| Formula | Symmetry | Theory | Highest polar LO phonon frequency [cm⁻¹] |
|---|---|---|---|
| Mn1 Ni1 O12 Te2 Ti1 Zn1 | #102 | ML-r2SCAN+U and HSE06 | 809 |
| O20 Si4 Sr3 Te1 Zn6 | #12 | ML-r2SCAN | 1084 |
| ordered InTe0.75S0.25 | #186 | ML-r2SCAN+rVV10 and r2SCAN | 266 |
| Ag2 Ga1 S2 Se2 Tb1 | #82 | ML-r2SCAN+rVV10 and r2SCAN | 355 |
| Cr1 O2 Rb1 | #166 | ML-r2SCAN+U and HSE06 | 617 |
| Na1 Sb1 Se2 | #2 | ML-r2SCAN and r2SCAN+rVV10 | 235 |
| Cd1 O17 Ra1 Sr2 V4 | #15 | ML-r2SCAN | 1089 |
| Au1 O8 Rb1 Te2 | #2 | ML-r2SCAN | 829 |
| RuP2 | Pnnm | ML-r2SCAN | 481 |
| Ca12 Mg8 S5 Te15 | #1 | ML-r2SCAN and r2SCAN+rVV10 | 357 |
| O8 Rb1 Se2 Y1 | #82 | ML-r2SCAN | 931 |
| Al2TeS2 | I41md | ML-r2SCAN+rVV10 and r2SCAN | 495 |
| O6 Si2 Sn1 | #15 | ML-r2SCAN | 1176 |
| IrCeSe4 | C2/m | ML-r2SCAN+rVV10 and r2SCAN | 240 |
| Ba1 O6 Os1 Sm2 | #14 | ML-r2SCAN and HSE06 | 677 |
| As1 Ba1 F7 | #1 | ML-r2SCAN and r2SCAN+rVV10 | 763 |
| O8 W2 Zr1 | #164 | ML-r2SCAN and r2SCAN+rVV10 | 1034 |
| F1 In1 O3 Te1 | #14 | ML-r2SCAN+rVV10 and r2SCAN | 788 |
| K3 O8 V2 Y1 | #164 | ML-r2SCAN | 990 |
| B2 Mg1 O6 Zr1 | #148 | ML-r2SCAN | 1395 |
| Cd4 Nb2 O9 | #52 | ML-r2SCAN and HSE06 | 805 |
| Mg1 O12 V4 Zn1 | #2 | ML-r2SCAN | 1055 |
| Zn2Fe2Ag2TeSe7 | Cmm2 | ML-r2SCAN+rVV10 and r2SCAN | 273 |
| O4 Pt2 Zr1 | #227 | ML-r2SCAN+U and HSE06 | 716 |
| Al1 P1 Se4 | #12 | ML-r2SCAN and r2SCAN+rVV10 | 468 |
| K1 O2 Sc1 | #166 | ML-r2SCAN | 616 |
| Ba1 O24 P6 Sn4 | #148 | ML-r2SCAN | 1247 |
| O6 Pd1 Sr1 Te1 | #163 | ML-r2SCAN | 687 |
| Ag1 Cu1 O2 Te2 Y2 | #5 | ML-r2SCAN+rVV10 and r2SCAN | 557 |
| Hf2 Mn1 O6 | #205 | ML-r2SCAN+U and HSE06 | 760 |
| Cu10 Ge5 Se12 Te8 Zn5 | #9 | ML-r2SCAN | 264 |
| Gd1 Na1 Se2 | #166 | ML-r2SCAN+rVV10 and PBEsol | 218 |